# Properties predicted by machine learning for known or invented materials

LaSc6FeTeS (R-3, #148) / ML-r²SCAN / spin polarization at E_F -2 %
Nb4CrSi3 (niobium chromium silicide) (Pmm2, #25) / ML-r²SCAN / incompressibility K 185 GPa
Li3AgSn15Sb21Au28 (P-1, #2) / ML-r²SCAN+rVV10 / highest plasma frequency ω_p in any direction 4.59 eV
MgTiO3 (magnesium titanium oxide) (R-3, #148), evaluated at temperature T = 300 K / ML-r²SCAN / κ_ph ∥ c 11.1 W/mK
Ba2Hf7O16 (barium hafnium oxide) (R-3, #148), Nb_Hf center / ML-r²SCAN with HSE06 band edges (remark: further charges may be stable) / (−/0) level's depth below the conduction band minimum 1.09 eV
Y3Mg3CuSn2 (P-62m) / ML-r²SCAN / imaginary dielectric function ε_2 (interband only) at 1.5 eV 27.0
BaVWO6 (barium vanadium tungsten oxide) (C2, #5) / ML-r²SCAN+U+rVV10 / site magnetic moment (max.) 0.74 Bohr magnetons
ZnNiCr4O8 (Cm) / ML-r²SCAN+U / gap to the next-higher conduction band in the same spin channel 0.05 eV
Tm3SbS6 (C2/m, #12) / ML-r²SCAN+rVV10 (remark: 4f moments left out) / magnetic moment per atom 0.000 μ_B/atom
CeIrH6 (cerium iridium hydride) (R-3m, #166) / ML-r²SCAN / electron DOS mass m_de 24.9 mₑ
RhSbS4 (P-1, #2) / ML-r²SCAN+rVV10 / maximum phonon wavenumber 390 cm⁻¹
LiBaSb (lithium barium antimonide) (P-6m2, #187) / ML-r²SCAN / cohesion energy 3.18 eV/atom